Estimates for ideal, clean interfaces

## P42/mnm RuO2(100) on Fm-3m InTe(111)
surrogate r2SCAN+rVV10 results
interfacial work of separation: 1.47 J/m2

## Fm-3m Al(111)/P6_3/mcm Ti5Si3(10-10) interface
surrogate r2SCAN+rVV10 results
interfacial work of separation: 3.62 J/m2